Machine-learning estimates.

Within ML-r2SCAN with HSE06's shift, amorphous Hf–Nb–Ge–O (20.5 at.% Hf, 7.4 at.% Nb, 4.2 at.% Ge and 67.9 at.% O) (remark: a learned potential made the glass; this method failed a lab check) is found to have an estimated Tauc gap of 4.44 eV.
Within ML-r2SCAN+rVV10, triclinic NaCl$_7$ (P$\bar{1}$) is found to have a hole mass of 3.4 m_e.
An aluminum-on-cadmium substitution in trigonal Cd$_2$TeS (P3m1) (at the chemical potential limit most favorable to the defect) was studied in ML-r2SCAN+rVV10 with HSE06 band edges (remark: further charges may be stable), where its formation energy with Fermi level in mid gap equals -0.13 eV.
Within an ML model of the study of a defect (r2SCAN, against HSE06's band edges), a titanium-on-aluminum substitution in orthorhombic Be$_2$AlSbN$_4$ (Pmn2$_1$) (remark: further charges may be stable) is found to have a defect's formation energy in mid-gap, under the growth that favours it of 0.99 eV.
rhombohedral Al$_4$Fe$_7$W (R$\bar{3}$) was studied in ML-DFT (r2SCAN), where its estimated band gap equals 0.00 eV.
Within ML-DFT (r2SCAN), amorphous WGeAsTe (atomic ratio W:Ge:As:Te = 22:18:18:42) (remark: a learned potential made the glass) is found to have a static dielectric constant of 19.6.
The (001) face of tetragonal C$_{20}$H$_{20}$AgF$_6$N$_4$Sb (I$\bar{4}$) was studied in ML-r2SCAN+rVV10, where its ionization energy equals 5.36 eV.
PrCo4I12O39 (Fmm2) was studied in ML-hybrid DFT (HSE06), where its electronic permittivity equals 3.81.
Within ML-DFT (r2SCAN), tetragonal Sr$_9$Sc$_{10}$Al$_2$In$_5$Ru$_4$ (P4/mbm) is found to have a bulk modulus of 42.5 GPa.
rhombohedral Sc$_3$Hf$_5$As$_8$ (R$\bar{3}$m) was studied in ML-DFT (r2SCAN), where its estimated band gap equals 0.00 eV.
orthorhombic Ge$_6$H$_6$MoN$_4$S$_2$ (P2$_1$2$_1$2$_1$) was studied in ML-r2SCAN+rVV10, where its electron effective mass equals 1.80 electron masses.
Within ML-DFT (r2SCAN), hexagonal V$_3$Re$_4$N$_5$ (P$\bar{6}$m2) is found to have a shear modulus of 245 GPa.
amorphous As29Sb6Te58S7 was studied in ML-r2SCAN+D3 (remark: a learned potential made the glass), where its formation energy equals 0.08 eV/atom.
a-HfO$_2$ covered by Hf$_3$Pb was studied in ML-DFT (r2SCAN) (remark: a learned potential made the glass), where its unrelaxed work of separation equals 2.46 J/m².
Within ML-r2SCAN+rVV10, amorphous GaTaAsSb (atomic ratio Ga:Ta:As:Sb = 38:10:6:46) (remark: a learned potential made the glass) is found to have a Young's modulus of 55 GPa.
Within ML-hybrid DFT (HSE06), amorphous Te–Mg–Al–La–O (14.9 at.% Te, 11.4 at.% Mg, 8.3 at.% Al, 4.7 at.% La and 60.7 at.% O) (remark: a learned potential made the glass) is found to have an estimated gap with tail states of 4.13 eV.